In place of calculations or measurements, all entries below give a machine-learned model's estimate of what the named method would yield. Some random noise has been added.

Going by surrogate HSE06 hybrid DFT, the association energy for neutral pair from neutral constituents (positive if bound) for a nearest-neighbor Mo_i–Zn_i pair in h-boron nitride should be 2.5 eV.
This section concerns a single titanium interstitial at an interface site in the Pt3Si/Ge (111) stack (remark: an idealized interface), whose dopant segregation energy (best interface site relative to the semiconductor interior, negative if the interface is preferred) in surrogate r2SCAN meta-GGA is about -3.5 eV.
For the Te-N pair (Te_{Si}–N_{Si}) in diamond cubic silicon, the surrogate HSE06 hybrid DFT binding energy (positive if they attract) (between neutral defects) is 2.5 eV.
The interstitial trapping energy that surrogate HSE06 hybrid DFT assigns to the Pd_i defect bound to a single C2V defect in diamond-cubic Ge (Fd-3m) (remark: all defects neutral) is 3.19 eV.
The surrogate HSE06 hybrid DFT value of the complex binding energy for neutral defects (positive if bound) for interstitial Mn next to interstitial Sc in diamond cubic Si (Fd-3m) is about 1.1 eV.
If you need the interface segregation energy (lowest-energy interface site minus semiconductor bulk site) for the a-HfO2/Si (100) interface with aluminum at an interstitial site (remark: an idealized interface; a learned potential made the glass), surrogate r2SCAN meta-GGA gives -4.95 eV.
For the complex formed when the ruthenium interstitial joins a monovacancy with one Ga substituted in its first shell in germanium, the surrogate HSE06 hybrid DFT capture energy (drop in energy on adding one neutral interstitial to the neutral cluster) is 3.74 eV.
